Surrogate-model predictions

Compound & Theory & Interface separation energy [J m⁻²] \\
\hline
Cmcm LaRh(010) on Im-3m Nb(111) & ML-predicted r²SCAN+rVV10 & 2.44 \\